Estimates, from a fitted model

# ML-estimated formation enthalpy per atom [eV/atom]; ML-estimated temperature of fusion [K]; ML-estimated highest optical phonon frequency [meV]; ML-estimated Debye temperature θ_D [kelvin]; ML-estimated bulk modulus B [gigapascals]
Ce0.69Er0.31O1.9 -3.84, 2692, 69.5, 431, 187
Li8SiS6 -1.42, 1294, 71.1, 448, 40.6
HoI13 (Fm-3c) -0.43, 531, 25.5, 95.6, 9.3
Mn12Te -0.08, 1496, 38.0, 372, 102
SbSe2 -0.21, 831, 31.5, 172, 29.6
Mo4C3 -0.18, 2536, 90.4, 654, 320
WSnCaBaS7 -1.22, 1194, 57.6, 220, 30.7
cesium tetrafluoroberyllate -3.32, 813, 89.8, 191, 22.4
YNiSbO -1.82, 1637, 58.4, 266, 96
BrNO 0.08, 263, 192, 148, 8.7
zirconium tetraiodide -1.01, 707, 29.1, 113, 11.1
Cd12Tb -0.12, 811, 20.0, 205, 57
SrSi2O5 (P-1) -3.27, 1589, 141, 533, 102
YbNbSe4 -1.27, 1458, 32.7, 200, 55
LiAgS -0.78, 1156, 38.0, 273, 54
Sn4K -0.20, 636, 19.5, 165, 31.3
YbMg1.84Zn0.16 -0.15, 905, 29.2, 247, 35.8
N17Ir4 (F-43m) 0.60, 923, 170, 429, 144
OPt3 -0.11, 1408, 52.1, 220, 226
Mg16S7 -0.98, 1374, 39.1, 434, 53
Na2Mg4V4WO18 -2.60, 1357, 122, 492, 85
CeBr3O9 -0.68, 601, 108, 238, 30.7
Re2Zn7Cs2Se6O9 -1.34, 1205, 94.1, 206, 35.1
Sr0.8Ca0.2H2 -0.60, 1192, 150, 390, 41.5